Machine-learning estimates, not calculations

When S on C's site next to interstitial Mn in 4H-SiC is calculated with ML-HSE06 (remark: shallow levels aren't counted), the ε(+2/+1) referenced to the valence band edge is 1.6 eV.
When the Ni_Si substitutional defect paired with a single F interstitial at nearest-neighbour distance in c-Si is calculated with ML-HSE06 (remark: shallow levels aren't counted), the ε(+1/0) referenced to the valence band edge is 0.55 eV.
We ran estimated HSE06 on Li on the Si sublattice with the Fe-on-Si substitution as its nearest neighbour in β-Si3N4 (remark: shallow levels aren't counted) and found that its ε(-1/-2) above the valence band maximum is 1.75 eV.
We ran estimated HSE06 on the 1NN complex of the W_Hf substitutional defect with a single Fe atom replacing Zr in HfZrO4 in Pc (an ordered alloy) (remark: shallow levels aren't counted) and found that its transition level above valence band (-3/-4) is 5.18 eV.
We ran estimated HSE06 on the nearest-neighbour configuration of substitutional Al on the In site and one Lu atom in place of a host In atom in bixbyite In2O3 (remark: shallow levels aren't counted) and found that its thermodynamic +1/0 level above the valence band is 0.51 eV.
When the Se_O substitutional defect as a nearest neighbour of the Sr_Hf substitutional defect in monoclinic HfO2 is calculated with ML-predicted HSE06 (remark: shallow levels aren't counted), the ε(+2/0) − E_V is 1.87 eV.
When Fe substituting for Ga beside a Br atom occupying a N site in hexagonal GaN is calculated with ML-predicted HSE06 (remark: shallow levels aren't counted), the +2/+1 thermodynamic level (from VBM) is 1.28 eV.
When the In_Zr-Cl_i complex in monoclinic ZrO2 is calculated with ML-predicted HSE06 (remark: shallow levels aren't counted), the +1/0 level relative to the VBM is 0.94 eV.